These calculated values have been blurred a little, so none is exact.

The value we adopt for the approximate HSE06 transition level ε(0/2+) measured from the VBM of a vacant oxygen site adjacent to a strontium-on-zirconium substitution in m-ZrO2 (remark: the host may rearrange around Sr_Zr–v_O(+2)) is 1.06 eV.
Property: migration energy barrier Em parallel to the (0 0 1) plane; system: diffusion of interstitial boron in SnO (P4/nmm, tetragonal, q=+1) (remark: r2SCAN's barrier changed by +0.57 eV from the smaller supercell to the larger, so it may not be converged in the cell's size); approximate HSE06 value: 1.40 eV.
The ΔEc (In0.0625Al0.1875Ga0.75N relative to In0.1875Al0.6875Ga0.125N) obtained with approximate HSE06 + SOC for In0.1875Al0.6875Ga0.125N/In0.0625Al0.1875Ga0.75N on GaN(10−10) is -0.2 eV.
For the InF3(01-12)/MnF2(101) interface, the ΔEv (InF3 relative to MnF2) at the approximate r2SCAN+rVV10 with HSE06 band edges level of theory is -3.5 eV.
For an Al0.125Ga0.875P/GaAs0.0625P0.9375 heterostructure, pseudomorphic on GaP(001), the approximate HSE06 + SOC ΔEv (Al0.125Ga0.875P relative to GaAs0.0625P0.9375) is -0.11 eV.
The approximate r2SCAN+rVV10 with HSE06 band edges result for the ΔEv (Hf2N2S relative to MgAl2Se4) of the Hf2N2S(0001)/MgAl2Se4(0001) interface is about -0.6 eV.
For Te_Ge at the GaAs/Ge(001) heterointerface (0.78×10¹⁴ cm⁻²), the E_seg (from bulk Ge) expected from approximate r²SCAN is -0.19 eV.
